These calculated values have been blurred a little, so none is exact.

Q: What is the approximate r2SCAN top of the highest hop in which the guest moves for diffusion of silicon-site tin via silicon vacancies in SiC (P6₃mc, hexagonal, 4H, net charge 0, unpaired electrons: 2)? A: 4.6 eV.
Evaluating the top of the highest hop in which the guest moves for diffusion of nitrogen-site carbon via nitrogen vacancies in AlN (P6₃mc, hexagonal, wurtzite, doubly positive) with approximate r2SCAN gives about 2.48 eV.
Density functional theory with approximate r2SCAN puts the top of the highest hop in which the guest moves for diffusion of silicon-site gallium via silicon vacancies in SiC (P6₃mc, hexagonal, 4H, doubly negative, unpaired electrons: 3) (remark: The lowest form has the vacancy as far from the guest as the definition allows, so they may repel, and be kept together only by the definition; At the lowest form or the saddle a carrier is only weakly bound, and spreads over much of the supercell; If the spin changes on the way, to 1 unpaired electrons, the barrier in r2SCAN could be as low as 3.64 eV; If the spin changes on the way, to 1 unpaired electrons, the barrier in HSE06 could be as low as 3.52 eV) at about 3.2 eV.
Our approximate r2SCAN estimate of the top of the highest hop in which the guest moves for diffusion of tantalum-site cobalt via tantalum vacancies in TaC (Fm3̄m, cubic, rock-salt) (remark: The search reached its limit of time before it had tried every likely hop, so a lower path is likelier than usual; The lowest form has the vacancy as far from the guest as the definition allows, so they may repel, and be kept together only by the definition) is about 1.76 eV.
